Estimated by a model fitted to DFT

According to ML-r2SCAN+rVV10, Cd(0001) with a LaPd3(100) overlayer has a work of separation of 2.65 J/m².
According to ML-r2SCAN+rVV10, Os(0001) on B-ended TaB2(0001) (aluminium diboride structure) (remark: this method has passed no lab check, and failed one on pairs that react) has a work of separation of 4.31 J/m².
According to ML-r2SCAN+rVV10, Fm-3m Au(111) on P-3m1 Sb2Te(0001) has a work of separation of 1.05 J/m².
At the ML-r2SCAN+rVV10 level, ThO2(111) with a cubic ZnS(111)A overlayer shows a work of separation of 0.72 J/m².